Machine-learning estimates, not calculations

crystal & space group & case & functional & remark & result \\
\hline
rhombohedral perovskite LaAlO3 & - & cadmium–lithium complex (Cd_Al–Li_Al) & ML-hybrid DFT (HSE06) & shallow levels aren't counted & (0/-) defect level above the top of the valence band 0.87 eV \\
ZnS & F-43m & arsenic interstitial migration, zinc-blende, q=0 & ML-estimated hybrid DFT (HSE06) & - & migration barrier 0.71 eV \\
GaN & - & migration of the Br_N–V_N pair, q=+3 & surrogate hybrid DFT (HSE06) & - & migration barrier 4.12 eV \\
diamond cubic Si & Fd-3m & interstitial F next to interstitial Fe & estimated hybrid DFT (HSE06) & - & pair binding energy (positive if bound) for F_i^{•} + Fe_i^{•} -> (F_i-Fe_i)^{••} -0.18 eV \\